# Values estimated by a neural network for known or invented materials (not simulated directly)

[ML-DFT (r2SCAN)] amorphous Zr53Ti19Al17Nb11 (remark: a learned potential made the glass): formation energy E_f = -0.02 eV per atom
[ML-r²SCAN+rVV10] amorphous Sn-Sb-Ge-Se (29 at.% Sb, 22 at.% Ge and 16 at.% Se, balance Sn) (remark: a learned potential made the glass): formation energy E_f = 0.03 eV per atom
[ML-r²SCAN+rVV10] amorphous Bi81Pb14Te5 oxide (remark: a learned potential made the glass): formation energy E_f = -1.24 eV per atom
[ML-r²SCAN+rVV10] amorphous Si56Ti27B17 oxide (remark: a learned potential made the glass): formation energy E_f = -2.96 eV per atom
[ML-r²SCAN+rVV10] amorphous Ge7Se87S6 (remark: a learned potential made the glass): formation energy E_f = 0.04 eV per atom
[ML-r²SCAN+rVV10] amorphous Te-Ge-Si-S (19 at.% Ge, 14 at.% Si and 11 at.% S, balance Te) (remark: a learned potential made the glass): formation energy E_f = -0.05 eV per atom
[ML-r²SCAN+rVV10] amorphous SiN0.389 (density 2.467 g/cm³) (remark: a learned potential made the glass): formation energy E_f = -0.32 eV per atom
[ML-r²SCAN+rVV10] amorphous Ni46B32Y12Ca10 oxide (remark: a learned potential made the glass): formation energy E_f = -2.46 eV per atom
[ML-r²SCAN+rVV10] amorphous Si63Na37 oxide (remark: a learned potential made the glass): formation energy E_f = -2.78 eV per atom
[ML-DFT (r2SCAN)] amorphous Ge-Hf-N-W (26 at.% Hf, 9 at.% N and 9 at.% W, balance Ge) (remark: a learned potential made the glass): formation energy E_f = -0.23 eV per atom
[ML-r²SCAN+rVV10] amorphous lanthanum titanium oxide (La0.52Ti0.48O1.74) (remark: a learned potential made the glass): formation energy E_f = -3.62 eV per atom
[ML-r²SCAN+rVV10] amorphous Si22.7Al20.1O20.6N36.6 (remark: a learned potential made the glass): formation energy E_f = -1.82 eV per atom
[ML-DFT (r2SCAN)] amorphous Fe-P-W (17 at.% P and 3 at.% W, balance Fe) (remark: a learned potential made the glass): formation energy E_f = -0.05 eV per atom
[ML-r²SCAN+rVV10] amorphous Zn-Ga-Al-O (cation ratio Zn:Ga:Al = 90:6:4) (remark: a learned potential made the glass): formation energy E_f = -1.64 eV per atom
[ML-r²SCAN+rVV10] amorphous hafnium niobium aluminum oxide (Hf0.45Nb0.42Al0.13O2.145) (remark: a learned potential made the glass): formation energy E_f = -3.27 eV per atom
[ML-r²SCAN+rVV10] amorphous zinc silicon tin oxide (Zn0.49Si0.33Sn0.18O1.51) (remark: a learned potential made the glass): formation energy E_f = -2.15 eV per atom
[ML-r²SCAN+rVV10] amorphous B-La (39 at.% La, balance B, density 2.404 g/cm³) (remark: a learned potential made the glass): formation energy E_f = -0.14 eV per atom
[ML-r²SCAN+rVV10] amorphous gallium tantalum oxide (Ga0.6Ta0.4O1.9) (remark: a learned potential made the glass): formation energy E_f = -2.47 eV per atom
[ML-r²SCAN+rVV10] amorphous Se-Si-Sb-Ge (38 at.% Si, 12 at.% Sb and 8 at.% Ge, balance Se) (remark: a learned potential made the glass): formation energy E_f = -0.14 eV per atom
[ML-DFT (r2SCAN)] amorphous Ti49Cu51 (remark: a learned potential made the glass): formation energy E_f = 0.01 eV per atom
[ML-r²SCAN+rVV10] amorphous calcium phosphorus oxide (Ca0.67P0.33O1.495) (remark: a learned potential made the glass): formation energy E_f = -3.13 eV per atom
[ML-r²SCAN+rVV10] amorphous Te-Ge-S-W (21 at.% Ge, 15 at.% S and 14 at.% W, balance Te) (remark: a learned potential made the glass): formation energy E_f = -0.08 eV per atom
[ML-r²SCAN+rVV10] amorphous Nb-Ca-C (30 at.% Ca and 3 at.% C, balance Nb, density 2.479 g/cm³) (remark: a learned potential made the glass): formation energy E_f = 0.37 eV per atom
[ML-r²SCAN+rVV10] amorphous Sb30Se32Al38 (remark: a learned potential made the glass): formation energy E_f = -0.47 eV per atom